Machine-learning estimates, not calculations

Within ML-r²SCAN+rVV10, the YNi2 (111)/Cs (111) interface is found to have an ideal work of separation of 0.8 J m⁻².

Within ML-r²SCAN+rVV10, the RuS2 (100)/CaF2 (110) interface is found to have an ideal work of separation of 0.5 J m⁻².

P4/nmm LaCuOSe(100) on Fd-3m MgRh2O4(110) was studied in ML-r²SCAN+rVV10, where its ideal work of separation equals 2.3 J m⁻².

Within ML-r²SCAN+rVV10, the Nb3B2 (110)/LaSn3 (100) interface is found to have an ideal work of separation of 3.1 J m⁻².